Estimates, from a fitted model

Columns: ML-estimated direct bandgap [electron volts]; ML-estimated bulk modulus B [GPa]; ML-estimated formation enthalpy [eV per atom]
K<sub>7</sub>Be<sub>2</sub>Cr<sub>3</sub>O<sub>10</sub> is 3.40, 57, -2.20
PbMoS<sub>3</sub> is 1.08, 55, -0.70
C2/m Ca2Zn1.9Hg0.1As3 is 1.02, 58, -0.86
GePbSe<sub>3</sub> is 1.53, 28.5, -0.41
BiS<sub>0.83</sub>Se<sub>0.17</sub>I is 1.54, 24.0, -0.39
CuGa2S4 is 1.60, 60, -0.78
Tl<sub>0.01</sub>Ge<sub>0.99</sub> is 0.70, 71, 0.01
Pr<sub>0.2</sub>Nd<sub>0.8</sub>TeCl is 1.47, 59, -2.10
Cs<sub>4</sub>BeAs<sub>2</sub> is 1.64, 14.6, -0.52
Zr<sub>0.13</sub>Nb<sub>1.87</sub>N<sub>3.03</sub>O<sub>0.12</sub> is 1.51, 276, -1.11
KBaAsO<sub>4</sub> is 6.28, 52, -2.42
Y<sub>3</sub>Tm<sub>2</sub>Mo<sub>3</sub>N<sub>11</sub> is 2.36, 138, -1.22
AlN0.9O0.1 is 5.63, 203, -1.76
BaCSNBr is 4.76, 23.7, -1.17
Al<sub>0.9</sub>Fe<sub>1.1</sub>O<sub>3</sub> is 2.52, 204, -2.48
R-3m AgO2Y is 4.44, 117, -2.53